Task: estimate the ML-r2SCAN+rVV10 result for Pb(001) on B-ended YB$_{2}$(0001) (remark: this method failed a lab check).
Answer: work of separation 2.09 J/m²

Q: What does ML-r2SCAN+rVV10 give for Cu(001) on MoB(110) (remark: this method failed a lab check)?
A: The work of separation is 3.42 J/m².

Q: What does ML-r2SCAN+rVV10 give for Zn(0001) on quartz-type GeO$_{2}$(0001) (remark: this method failed a lab check)?
A: The work of separation is 0.33 J/m².

Q: What does ML-r2SCAN+rVV10 give for Cu$_{3}$Au(111) on MoN-ended MoN(11$\bar{2}$0) (remark: this method failed a lab check)?
A: The work of separation is 2.73 J/m².

Q: What does ML-r2SCAN+rVV10 give for AgMg(110) on KBr(001) (remark: this method failed a lab check)?
A: The work of separation is 0.30 J/m².

Task: estimate the ML-r2SCAN+rVV10 result for Bi(0001) on PbWO4(101) (scheelite structure) (remark: this method failed a lab check).
Answer: work of separation 0.27 J/m²

Task: estimate the ML-r2SCAN+rVV10 result for Tl(0001) on BeAl2O4(100) (olivine structure) (remark: this method failed a lab check).
Answer: work of separation 0.95 J/m²

Q: What does ML-r2SCAN+rVV10 give for Ta(110) on YF$_{3}$(001) (remark: this method failed a lab check)?
A: The work of separation is 1.06 J/m².

Task: estimate the ML-r2SCAN+rVV10 result for TiN(001) on MgTiO$_{3}$(10$\bar{1}$4) (remark: this method failed a lab check).
Answer: work of separation 1.04 J/m²

Q: What does ML-r2SCAN+rVV10 give for CoAl(110) on CaF$_{2}$(111) (remark: this method failed a lab check)?
A: The work of separation is 0.40 J/m².

Q: What does ML-r2SCAN+rVV10 give for Au(001) on NbB(010) (remark: this method failed a lab check)?
A: The work of separation is 3.71 J/m².

Q: What does ML-r2SCAN+rVV10 give for Mo(110) on MoSi$_{2}$(101) (remark: this method failed a lab check)?
A: The work of separation is 4.60 J/m².

Q: What does ML-r2SCAN+rVV10 give for Mo(110) on V2C(111) (ζ-Fe2N structure) (remark: this method failed a lab check)?
A: The work of separation is 4.48 J/m².

Q: What does ML-r2SCAN+rVV10 give for Ir(001) on Ti-ended Ti$_{2}$SC(0001) (remark: this method failed a lab check)?
A: The work of separation is 6.31 J/m².

Task: estimate the ML-r2SCAN+rVV10 result for Co(0001) on B-ended ReB$_{2}$(0001) (remark: this method failed a lab check).
Answer: work of separation 3.65 J/m²

Q: What does ML-r2SCAN+rVV10 give for RuAl(110) on WC-ended W2C(110) (ζ-Fe2N structure) (remark: this method failed a lab check)?
A: The work of separation is 4.34 J/m².

Task: estimate the ML-r2SCAN+rVV10 result for Co(0001) on HfN(001) (remark: this method failed a lab check).
Answer: work of separation 3.38 J/m²

Q: What does ML-r2SCAN+rVV10 give for K(110) on KTaO$_{3}$(110) (remark: this method failed a lab check)?
A: The work of separation is 0.79 J/m².

Task: estimate the ML-r2SCAN+rVV10 result for CoAl(110) on RuB$_{2}$(110) (remark: this method failed a lab check).
Answer: work of separation 4.02 J/m²

Q: What does ML-r2SCAN+rVV10 give for Ir(111) on CaTiO$_{3}$(001) (remark: this method failed a lab check)?
A: The work of separation is 1.14 J/m².

Q: What does ML-r2SCAN+rVV10 give for RuAl(110) on NaTaO$_{3}$(010) (remark: this method failed a lab check)?
A: The work of separation is 0.69 J/m².

Q: What does ML-r2SCAN+rVV10 give for Sn(100) on Sr-ended SrHfO$_{3}$(010) (remark: this method failed a lab check)?
A: The work of separation is 0.67 J/m².

Q: What does ML-r2SCAN+rVV10 give for Ca(111) on K-ended KMgF$_{3}$(001) (remark: this method failed a lab check)?
A: The work of separation is 0.31 J/m².

Task: estimate the ML-r2SCAN+rVV10 result for K(110) on Mo$_{2}$N(001) (remark: this method failed a lab check).
Answer: work of separation 0.90 J/m²

Q: What does ML-r2SCAN+rVV10 give for TiAl(101) on CaCO3(10−14) (calcite structure) (remark: this method failed a lab check)?
A: The work of separation is 0.80 J/m².

Task: estimate the ML-r2SCAN+rVV10 result for TiN(001) on VC(110) (remark: this method failed a lab check).
Answer: work of separation 3.04 J/m²

Task: estimate the ML-r2SCAN+rVV10 result for Pd(001) on NaTaO$_{3}$(010) (remark: this method failed a lab check).
Answer: work of separation 0.80 J/m²

Q: What does ML-r2SCAN+rVV10 give for Hf(0001) on N-ended Ta2N(11−21) (ε-Fe2N structure) (remark: this method failed a lab check)?
A: The work of separation is 4.34 J/m².

Q: What does ML-r2SCAN+rVV10 give for Cu(111) on LiCl(001) (remark: this method failed a lab check)?
A: The work of separation is 0.39 J/m².

Q: What does ML-r2SCAN+rVV10 give for Os(0001) on ZrSi(210) (remark: this method failed a lab check)?
A: The work of separation is 4.22 J/m².

Q: What does ML-r2SCAN+rVV10 give for NiAl(110) on IrO2(110) (rutile structure) (remark: this method failed a lab check)?
A: The work of separation is 2.91 J/m².

Q: What does ML-r2SCAN+rVV10 give for Hf(0001) on LaOCl(001) (remark: this method failed a lab check)?
A: The work of separation is 0.84 J/m².